Surrogate-model predictions

Cmcm TiSi2(010) on Im-3m Fe(100)
functional: ML-predicted r2SCAN+rVV10
work of separation per unit area: 4.28 J m-2